Estimated by a model fitted to DFT

With ML-predicted HSE06, we obtain for the Mg$_{\mathrm{Hf}}$–O$_{\mathrm{Hf}}$ center in monoclinic HfO$_{2}$ a binding energy (positive if they attract) (Mg_Hf(0) + O_Hf(+1) → Mg_Hf–O_Hf(+1)) of 1.27 eV.